Estimates, from a fitted model

ML-estimated Debye θ [K]:
Ca0.39Sr0.61Pd3P (Pnma): 230
Ho2P4O13: 434
SePt2Pb: 146
Cu4MnSi: 376
Li3Mg2SbO6: 637
EuSiHg (P63mc): 202
DySnGe2: 242
SrNi2Bi2: 170